This document contains no calculations or measurements, only machine-learned estimates of what each named method would give. Some random noise has been added.

Our surrogate HSE06 estimate of the pair binding energy for the 1NN complex of F occupying one Si site with Cu at an interstitial site in SiGe (remark: all defects neutral) is 2.18 eV.
In the case of a defect pair in silicon with substitutional Ca next to Nb occupying one Si site, the neutral binding energy (referenced to the two isolated neutral defects, positive if pairing is favoured) from surrogate HSE06 is 3.9 eV.
For reference, the surrogate HSE06 neutral-pair binding energy (positive when the pair is more stable than its separate neutral parts) for SiGe, ordered as zinc blende (the real alloy is random) with substitutional Ga on the Ge site sitting right next to the Pd_Ge substitutional defect is 0.0 eV.
Q: What is the surrogate HSE06 neutral-interstitial binding energy for Ta at an interstitial site attached to a vacant site bordered by four Te in substitutional positions in germanium? A: 1.6 eV.
The surrogate HSE06 pair dissociation energy (energy needed to split the neutral pair into isolated neutral defects) for the nearest-neighbour configuration of an extra Na atom between lattice sites and Pd on the Ge sublattice in Ge is 1.4 eV.
For reference, the surrogate HSE06 defect-pair binding energy for the Ge vacancy next to the Br_Ge substitutional defect in SiGe, ordered as zinc blende (the real alloy is random) (remark: all defects neutral) is 2.8 eV.
Modelling a single Co atom replacing Ge directly beside substitutional Cd on the Ge site in germanium with surrogate HSE06, one finds that the pair binding energy (neutral charge states, negative if unbound) is 0.90 eV.
